Surrogate-model predictions

When interstitial Se (Se$_{\mathrm{i}}$) diffusion in indium phosphide [F$\bar{4}$3m] (zinc-blende, q = 0) is calculated with ML-r2SCAN, the migration barrier is 0.99 eV.
We ran surrogate HSE06 on Be$_{\mathrm{i}}$-V$_{\mathrm{Al}}$ in α-alumina and found that its pairing energy (positive means attraction) for neutral defects is 12.49 eV.
We ran surrogate HSE06 on F$_{\mathrm{i}}$-Zn$_{\mathrm{Si}}$ in α-quartz silica (remark: shallow levels aren't counted) and found that its E(0/+1) - E$_{VBM}$ is 0.68 eV.
We ran ML-r2SCAN on interstitial Sr (Sr$_{\mathrm{i}}$) diffusion in boron arsenide [F$\bar{4}$3m] (zinc-blende, q = +2) and found that its migration barrier is 2.29 eV.
We ran ML-estimated HSE06 on Na$_{\mathrm{Ga}}$-F$_{\mathrm{O}}$ in monoclinic gallium oxide and found that its pairing energy (positive means attraction) for Fermi energy at mid-gap is 1.59 eV.
When V$_{\mathrm{Hf}}$-In$_{\mathrm{Hf}}$ in monoclinic hafnium oxide is calculated with ML-HSE06, the pairing energy (positive means attraction) for Fermi energy at the conduction band edge is -0.66 eV.
We ran estimated HSE06 on Si$_{\mathrm{Hf}}$-In$_{\mathrm{Hf}}$ in hafnon (hafnium silicate) and found that its pairing energy (positive means attraction) for neutral defects is 0.72 eV.
We ran ML-HSE06 on vanadium migration by the interstitial mechanism in MoS2 [P63/mmc] (bulk 2H, charge +1) and found that its migration barrier is 1.19 eV.
When C on Si's site next to interstitial Mn in diamond cubic Si [Fd-3m] is calculated with ML-HSE06 (remark: shallow levels aren't counted), the E(+1/+2) - E$_{VBM}$ is 0.25 eV.
When interstitial B (B$_{\mathrm{i}}$) diffusion in aluminum arsenide [F$\bar{4}$3m] (zinc-blende, q = 0) is calculated with surrogate HSE06, the migration barrier is 0.79 eV.
When interstitial Co (Co$_{\mathrm{i}}$) diffusion in magnesium oxide [Fm$\bar{3}$m] (rock-salt, q = +3) is calculated with ML-estimated r2SCAN, the migration barrier is 1.01 eV.
When diffusion of the Sb$_{\mathrm{C}}$-V$_{\mathrm{C}}$ complex in carbon [Fd$\bar{3}$m] (diamond-cubic, q = 0) is calculated with ML-r2SCAN, the migration barrier is 10.03 eV.
When Mn$_{\mathrm{i}}$-I$_{\mathrm{C}}$ in 4H-silicon carbide [P6$_3$mc] is calculated with estimated HSE06, the pairing energy (positive means attraction) for Fermi energy at the conduction band edge is 0.93 eV.
When H$_{\mathrm{i}}$-Sn$_{\mathrm{Si}}$ in beta-silicon nitride [P6$_3$/m] is calculated with ML-predicted HSE06 (remark: shallow levels aren't counted), the E(−1/+1) - E$_{VBM}$ is 2.87 eV.
We ran ML-estimated HSE06 on Li$_{\mathrm{i}}$-Y$_{\mathrm{Al}}$ in wurtzite aluminum nitride and found that its pairing energy (positive means attraction) for neutral defects is 0.43 eV.
We ran estimated HSE06 on H$_{\mathrm{i}}$-C$_{\mathrm{As}}$ in zinc-blende gallium arsenide and found that its pairing energy (positive means attraction) for neutral defects is 2.71 eV.
When interstitial N (N$_{\mathrm{i}}$) diffusion in tin monoxide [P4/nmm] (tetragonal, q = -3) is calculated with ML-r2SCAN, the migration barrier is 1.2 eV.
We ran ML-predicted HSE06 on Li$_{\mathrm{i}}$-Ag$_{\mathrm{Cd}}$ in zinc-blende cadmium telluride and found that its pairing energy (positive means attraction) for (Ag$_{\mathrm{Cd}}$-Li$_{\mathrm{i}}$) (q = 0) from Ag$_{\mathrm{Cd}}$ (q = -1) + Li$_{\mathrm{i}}$ (q = +1) is 0.46 eV.
When C$_{\mathrm{i}}$-Na$_{\mathrm{Zr}}$ in ordered Hf$_{0.5}$Zr$_{0.5}$O$_2$ [Pc] (alloy in an ordered configuration) is calculated with estimated HSE06, the pairing energy (positive means attraction) for (Na$_{\mathrm{Zr}}$-C$_{\mathrm{i}}$) (q = +1) from Na$_{\mathrm{Zr}}$ (q = -3) + C$_{\mathrm{i}}$ (q = +4) is 3.39 eV.
When diffusion of the Pt$_{\mathrm{Si}}$-V$_{\mathrm{Si}}$ complex in nickel monosilicide [Pnma] (orthorhombic) is calculated with estimated r2SCAN, the migration barrier is 1.84 eV.
We ran estimated HSE06 on Ta$_{\mathrm{Zr}}$-Li$_{\mathrm{Zr}}$ in zircon (ZrSiO$_4$) (remark: shallow levels aren't counted) and found that its E(−3/−2) - E$_{VBM}$ is 5.97 eV.
When Cl$_{\mathrm{i}}$-Li$_{\mathrm{Be}}$ in wurtzite beryllium oxide is calculated with surrogate HSE06 (remark: shallow levels aren't counted), the E(−4/−2) - E$_{VBM}$ is 9.53 eV.
We ran estimated HSE06 on Sr$_{\mathrm{Ge}}$-N$_{\mathrm{O}}$ in tetragonal germanium dioxide (remark: shallow levels aren't counted) and found that its E(+3/+4) - E$_{VBM}$ is 0.44 eV.
We ran ML-HSE06 on Si$_{\mathrm{S}}$-As$_{\mathrm{S}}$ in 2H-tungsten disulfide [P6$_3$/mmc] and found that its pairing energy (positive means attraction) for (As$_{\mathrm{S}}$-Si$_{\mathrm{S}}$) (q = -1) from As$_{\mathrm{S}}$ (q = -1) + Si$_{\mathrm{S}}$ (q = 0) is 0.46 eV.
We ran surrogate HSE06 on I$_{\mathrm{O}}$-Ag$_{\mathrm{Si}}$ in sinoite (disilicon dinitride oxide) and found that its pairing energy (positive means attraction) for neutral defects is 6.78 eV.
When Mg$_{\mathrm{Zn}}$-La$_{\mathrm{Zn}}$ in zincite (zinc oxide) is calculated with estimated HSE06, the pairing energy (positive means attraction) for Fermi energy at mid-gap is 0.02 eV.
When C$_{\mathrm{i}}$-Be$_{\mathrm{i}}$ in zinc-blende ZnSe [F$\bar{4}$3m] is calculated with estimated HSE06, the pairing energy (positive means attraction) for neutral defects is 2.12 eV.
We ran surrogate HSE06 on S on Ge's site next to interstitial Co in zinc-blende SiGe [F-43m] (an ordered alloy) and found that its pairing energy (positive means attraction) for (S$_{\mathrm{Ge}}$-Co$_{\mathrm{i}}$) (q = +1) from S$_{\mathrm{Ge}}$ (q = 0) + Co$_{\mathrm{i}}$ (q = +1) is 0.75 eV.
We ran ML-r2SCAN on Cu migration by the vacancy mechanism in CaF2 [Fm-3m] (fluorite-type, on Ca's site, paired with a vacancy of Ca, charge -3) and found that its migration barrier is 1.7 eV.
When Si$_{\mathrm{As}}$-Be$_{\mathrm{Ga}}$ in CuAu-type In$_{0.5}$Ga$_{0.5}$As (alloy in an ordered configuration) is calculated with ML-HSE06 (remark: shallow levels aren't counted), the E(−2/−1) - E$_{VBM}$ is 0.35 eV.
We ran ML-estimated HSE06 on V$_{\mathrm{Ga}}$-Li$_{\mathrm{Ga}}$ in zinc-blende gallium phosphide [F$\bar{4}$3m] (remark: shallow levels aren't counted) and found that its E(−3/−2) - E$_{VBM}$ is 1.26 eV.
We ran estimated HSE06 on Hf$_{\mathrm{In}}$-Al$_{\mathrm{Ga}}$ in IGZO [P2/m] (alloy in an ordered configuration) and found that its pairing energy (positive means attraction) for (Al$_{\mathrm{Ga}}$-Hf$_{\mathrm{In}}$) (q = +1) from Al$_{\mathrm{Ga}}$ (q = 0) + Hf$_{\mathrm{In}}$ (q = +1) is 0.06 eV.